Within ML-r²SCAN, Co6Ir in P63/m is found to have a resistivity times mean free path along best axis of 8.2 ×10⁻¹⁶ Ω m².

Mn5 N4 Nb6 Pt6 Ti9 in I4mm, No. 107 was studied in ML-r²SCAN, where its resistivity times mean free path along best axis equals 18.1 ×10⁻¹⁶ Ω m².